Neural-network predictions for possibly hypothetical materials (not calculations).

compound & symmetry & theory & estimated dE_g/d ln V [eV] \\
\hline
monoclinic NbSbO$_5$ & C2/c & ML-r2SCAN meta-GGA & -6.56 \\
triclinic Au$_{10}$H$_8$MnN$_{14}$ & P$\bar{1}$ & ML-r²SCAN+rVV10 & 1.86 \\
tetragonal Rb$_4$K$_2$CuSi$_2$O$_8$ & P4$_2$/mnm & ML-r2SCAN meta-GGA & -0.72 \\
CsYCdSe3 & Cmcm & ML-r²SCAN+rVV10 & 0.05 \\
monoclinic Ca$_2$Zn$_2$P$_3$ & C2/m & ML-r2SCAN meta-GGA & 0.49 \\
orthorhombic HgPbSnO$_4$ & P2$_1$2$_1$2$_1$ & ML-r2SCAN meta-GGA & 1.03 \\
hexagonal CaGeSi$_3$O$_9$ & P$\bar{6}$c2 & ML-r2SCAN meta-GGA & -7.57 \\